ML-DFT (r2SCAN) predicts that trigonal Ba2Ca2ScGa7O16 [P-31m] (remark: without LO-TO splitting) has a top zone-centre optical mode of 803 cm⁻¹. ML-r2SCAN+D3 gives amorphous Sb27Ge13Se45Te15 (remark: a learned potential made the glass) an energy of formation per atom of -0.13 eV per atom. ML-HSE06 with spin-orbit coupling where it matters, over all directions gives Ga2Ge2O7 [P21/c] (carriers: electrons) a conduction-band effective mass of 0.32 m0. ML-r2SCAN+rVV10 gives the single-layer MoTe2/NiSi2(110) interface an unrelaxed work of separation W_sep of 0.40 J m⁻². ML-r2SCAN+rVV10 with HSE06 band edges gives Cu(111)/Ca-terminated CaSnO3(010) an n-type SBH of 0.78 eV. ML-HSE06 with spin–orbit coupling predicts that the InAs/InAs0.0625P0.9375 interface, strained to InP (001) (remark: this method failed a lab check) has a valence band step from InAs0.0625P0.9375 to InAs of 0.54 eV. ML-DFT (r2SCAN) predicts that orthorhombic Tb-Ir-Mg compound TbIrMg [Pnma] has a shear modulus of 37.2 GPa. ML-r2SCAN+rVV10 with HSE06 band edges predicts that the ZnCl2(010)/SrTiO3(110) heterointerface has a valence band step from SrTiO3 to ZnCl2 of -0.72 eV. ML-r2SCAN+rVV10 with HSE06 band edges predicts that Fm-3m PtIn2(111) on I41/a CaZnF4(001) (remark: this method failed a lab check) has an n-type SBH of 1.31 eV. ML-r2SCAN+rVV10 gives bilayer CaC2N2S2 (remark: this method failed a lab check) a separation work of 0.266 J m⁻². ML-DFT (r2SCAN) gives tetragonal lithium gallium sulfide (LiGaS2) [I-42d] a mean linear CTE at 300 K of 10.2 10⁻⁶/K. ML-DFT (r2SCAN) predicts that triclinic K2Se2O5 [P1] has an E_form of -1.35 eV per atom.